Compound	Method	Remark	Result
InGaP2 (110) contacted by V2B3	ML-r²SCAN with HSE06 band edges	this method failed a lab check	Schottky barrier to the conduction band 0.74 eV
crystalline Ir3Ga electrode on amorphous Al2O3	ML-r2SCAN meta-GGA	a learned potential made the glass	unrelaxed work of adhesion 1.30 J m⁻²